Estimates for ideal, clean interfaces

At the ML-estimated r²SCAN+rVV10 level, a film of MoTe2(001) (P21/m) on Nb2AlC(10-10) (P63/mmc) shows a work per unit area to separate the interface into two free surfaces of 0.93 J/m2. According to ML-estimated r²SCAN+rVV10, Ca(001) on Sn-ended SrSnO3(010) (orthorhombic perovskite structure) (remark: this method failed a lab check: a work of adhesion's change between two substrates) has a reversible work per unit area to separate the interface into two free surfaces of 3.26 J/m2. According to ML-estimated r²SCAN+rVV10, Be(0001) on CaZrO3(001) (orthorhombic perovskite structure) (remark: this method failed a lab check: a work of adhesion's change between two substrates) has a reversible work per unit area to separate the interface into two free surfaces of 1.24 J/m2. At the ML-estimated r²SCAN+rVV10 level, Pmmn Ag3Sn(001) on Pnma PdGe(011) shows a work per unit area to separate the interface into two free surfaces of 1.57 J/m2. At the ML-estimated r²SCAN+rVV10 level, I41/amd YPO4(110) on 4H SiC(10-10) shows a work per unit area to separate the interface into two free surfaces of 1.21 J/m2. At the ML-estimated r²SCAN+rVV10 level, a film of PaN(100) (Fm-3m) on NbIr(101) (P4/mmm) shows a work per unit area to separate the interface into two free surfaces of 3.39 J/m2. At the ML-estimated r²SCAN+rVV10 level, a film of CrB4(100) (Pnnm) on Sr2B2O5(100) (P21/c) (remark: this method failed a lab check: work of separation) shows a work per unit area to separate the interface into two free surfaces of 1.68 J/m2. At the ML-estimated r²SCAN+rVV10 level, Pm-3n Nb3Ge(111) on I4/mcm Mo2B(101) shows a work per unit area to separate the interface into two free surfaces of 4.8 J/m2. At the ML-estimated r²SCAN+rVV10 level, a film of Pd3S(001) (Cmcm) on SmRh(110) (Pm-3m) shows a work per unit area to separate the interface into two free surfaces of 2.86 J/m2. According to ML-estimated r²SCAN+rVV10, Co(0001) on a NiSi2(111) substrate (remark: this method has passed no lab check, and failed one on pairs that react) has a reversible work per unit area to separate the interface into two free surfaces of 3.54 J/m2. According to ML-estimated r²SCAN+rVV10, Sc(0001) on a ZrN(001) substrate (remark: this method has passed no lab check, and failed one on pairs that react) has a reversible work per unit area to separate the interface into two free surfaces of 2.67 J/m2. At the ML-estimated r²SCAN+rVV10 level, Im-3m Cs(110) on Fd-3m LiGa(111) shows a work per unit area to separate the interface into two free surfaces of 0.37 J/m2. At the ML-estimated r²SCAN+rVV10 level, a film of Au(100) (Fm-3m) on KLaO2(10-14) (R-3m) (remark: this method failed a lab check: work of separation) shows a work per unit area to separate the interface into two free surfaces of 0.82 J/m2. At the ML-estimated r²SCAN+rVV10 level, a film of Ag(111) (Fm-3m) on LaInO3(110) (Pnma) (remark: this method failed a lab check: work of separation) shows a work per unit area to separate the interface into two free surfaces of 0.86 J/m2. At the ML-estimated r²SCAN+rVV10 level, a film of Ta2Se(001) (P4/nmm) on SnO2(110) (P42/mnm) (remark: this method failed a lab check: work of separation) shows a work per unit area to separate the interface into two free surfaces of 0.64 J/m2. At the ML-estimated r²SCAN+rVV10 level, In(101) on a CaTiO3(100) substrate (remark: this method failed a lab check: a work of adhesion's change between two substrates) shows a reversible work per unit area to separate the interface into two free surfaces of 0.61 J/m2. At the ML-estimated r²SCAN+rVV10 level, P6/mmm YCu5(10-10) on P63/mmc MnTe(0001) (remark: this method failed a lab check: work of separation) shows a work per unit area to separate the interface into two free surfaces of 1.5 J/m2. According to ML-estimated r²SCAN+rVV10, a film of RbCl(110) (Fm-3m) on Ca4P2O(001) (I4/mmm) has a work per unit area to separate the interface into two free surfaces of 0.41 J/m2. According to ML-estimated r²SCAN+rVV10, a film of Ti2GaC(0001) (P63/mmc) on Sr2Si(100) (Pnma) (remark: this method failed a lab check: work of separation) has a work per unit area to separate the interface into two free surfaces of 1.97 J/m2. According to ML-estimated r²SCAN+rVV10, a film of VN(100) (Fm-3m) on IrP3(100) (Im-3) (remark: this method failed a lab check: work of separation) has a work per unit area to separate the interface into two free surfaces of 1.25 J/m2. At the ML-estimated r²SCAN+rVV10 level, a film of Cr2AlC(0001) (P63/mmc) on YOF(0001) (R-3m) (remark: this method failed a lab check: work of separation) shows a work per unit area to separate the interface into two free surfaces of 0.82 J/m2. According to ML-estimated r²SCAN+rVV10, a film of SrAgP(10-10) (P63/mmc) on PbS(100) (Fm-3m) has a work per unit area to separate the interface into two free surfaces of 0.92 J/m2. According to ML-estimated r²SCAN+rVV10, a film of TiSi2(021) (Cmcm) on TaB2(10-11) (P6/mmm) has a work per unit area to separate the interface into two free surfaces of 2.37 J/m2. According to ML-estimated r²SCAN+rVV10, a film of TiSi2(010) (Cmcm) on GeTe(110) (Fm-3m) (remark: this method failed a lab check: work of separation) has a work per unit area to separate the interface into two free surfaces of 1.8 J/m2.